Surrogate-model predictions:

compound, space group, case, functional, lattice contribution to the thermal diffusivity [mm²/s]
ordered Cs0.5K1.5Sc2USe6, P1, at 300 K, ML-r²SCAN+rVV10, 0.7
K2S5Si2, C2/c, at 300 K, ML-r²SCAN+rVV10, 0.37
ordered In2GeSe0.5S0.5, I-42d, at 300 K, ML-r²SCAN+rVV10, 5
KPSn, P6_3mc, at 300 K, ML-r²SCAN+rVV10, 3.6
B4CrMgSi5Tm, I-42d, at 300 K, ML-r2SCAN meta-GGA, 3.3
Ca2CoAs2, Cmc21, at 300 K, ML-r2SCAN meta-GGA, 1.8
VCrAsO8, P-1, at 300 K, ML-r²SCAN+rVV10, 1.5
Sn3SrTe4, P4/mmm, at 300 K, ML-r²SCAN+rVV10, 1.1
F6MnPt, R-3, at 300 K, ML-r2SCAN meta-GGA, 2.4
GdO16P4Y3, C222, at 300 K, ML-r2SCAN meta-GGA, 2.9
calcium sulfate, Cmce, at 300 K, ML-r2SCAN meta-GGA, 2.3
CaMn3Te4, P-4m2, at 300 K, ML-r²SCAN+rVV10, 1.7
BiCa2O6Rb3, C2/m, at 300 K, ML-r2SCAN meta-GGA, 1.8
Cu3S3Tb, P-31m, at 300 K, ML-r2SCAN meta-GGA, 0.7
BiCa3P, Pnma, at 300 K, ML-r²SCAN+rVV10, 0.9
AgFeNb2O7, P-1, at 300 K, ML-r²SCAN+U, 0.7
Ba3Rb2S10Th3, P-1, at 300 K, ML-r²SCAN+rVV10, 1.3
ordered Zn0.8Mg0.2Te0.8S0.2, I-4, at 300 K, ML-r²SCAN+rVV10, 6
BiCs2GaGeSe3, P-1, at 300 K, ML-r2SCAN meta-GGA, 0.4
CaIrO6Ra2, P2_1/c, at 300 K, ML-r2SCAN meta-GGA, 0.9
AlCa2CuMg10S14, P-62m, at 300 K, ML-r2SCAN meta-GGA, 1.2
Rb3Mn2H9, R-3c, at 300 K, ML-r2SCAN meta-GGA, 1.0
B2MnO6Sn, P-1, at 300 K, ML-r²SCAN+U, 4
Ag3KSc2Te5, Cmcm, at 300 K, ML-r²SCAN+rVV10, 0.4
sodium closo-dodecaborate, Fm-3, at 300 K, ML-r2SCAN meta-GGA, 0.7
PbSn3Se4, P21/m, at 300 K, ML-r²SCAN+rVV10, 0.8
AmGa2Li4PrS8, C2/m, at 300 K, ML-r2SCAN meta-GGA, 0.7
Co2V2O7, C2/c, at 300 K, ML-r2SCAN meta-GGA, 1.4
Cd2MgSe2Te, Pnma, at 300 K, ML-r2SCAN meta-GGA, 1.5
ZnGeF6, C2/c, at 300 K, ML-r2SCAN meta-GGA, 1.3
Ag9As2S12Sb, I-42m, at 300 K, ML-r2SCAN meta-GGA, 0.28
BaCaO4Sn, Imma, at 300 K, ML-r2SCAN meta-GGA, 2.1